At the ML-DFT (r2SCAN) level, the neutral V(Ir) defect in La3PtIr8 (R3m) (Ir-rich limit) shows an energy of formation with atoms fixed at their unrelaxed positions of 1.42 eV.

At the ML-DFT (r2SCAN) level, a neutral P vacancy in Dy2ErYP4 (P2/m) (P-rich) shows an energy of formation with atoms fixed at their unrelaxed positions of 3.67 eV.